Values estimated by a neural network for materials that may not exist (not simulated directly).

monoclinic BiSb<sub>7</sub>S<sub>12</sub> (C2/m, #12), C substituting for Sb (C<sub>Sb</sub>) by an ML model of the study of a defect (r2SCAN+rVV10, against HSE06's band edges) (remark: further charges may be stable) => defect's formation energy in mid-gap, under the growth that favours it 2.27 eV
Se5Li2Ir2 (C2/m) by ML-DFT-r2SCAN => plasma frequency 1.67 eV
NiSi2 on α-Ga2O3(0001) by ML-DFT-r2SCAN => interface energy -0.67 J/m²
amorphous Al71Sr16Zn13 oxide by ML-r2SCAN with HSE06's shift (remark: a learned potential made the glass; this method failed a lab check) => estimated Tauc gap 4.66 eV
In<sub>0.1875</sub>Al<sub>0.8125</sub>N/Mg<sub>0.125</sub>Zn<sub>0.875</sub>O on a (10−10) ZnO substrate by ML-HSE06 + SOC (remark: this method failed a lab check) => electron barrier from the first layer into the second -0.46 eV
InAs(110)/Gd<sub>3</sub>BiO<sub>3</sub>(100) by ML-r2SCAN+rVV10 with HSE06 band edges (remark: 4f levels left out) => valence offset (film less substrate) -1.25 eV
tetragonal Hf<sub>3</sub>Zr<sub>9</sub>Mo<sub>7</sub>N<sub>20</sub> (I4/mmm, #139), (001) face by ML-DFT-r2SCAN => work function 2.87 eV
glassy Ba<sub>63</sub>Zr<sub>37</sub> (at.%) by ML-DFT-r2SCAN (remark: a learned potential made the glass) => density 4.70 g/cm³
(SiO<sub>2</sub>)<sub>0.693</sub>(Al<sub>2</sub>O<sub>3</sub>)<sub>0.176</sub>(Ta<sub>2</sub>O<sub>5</sub>)<sub>0.131</sub> glass by ML-DFT-r2SCAN (remark: a learned potential made the glass) => formation energy -2.95 eV/atom
film of Mo on 6H-SiC(0001) by ML-r2SCAN with HSE06 band edges (remark: this method failed a lab check) => electron barrier 0.88 eV
cubic Cd<sub>3</sub>MnTe<sub>4</sub> (P-43m, #215) by ML-GW (G₀W₀@r2SCAN) => estimated band gap 2.10 eV
film of Au<sub>3</sub>Cu on GaSb(001) by ML-r2SCAN with HSE06 band edges (remark: this method failed a lab check) => electron barrier 0.41 eV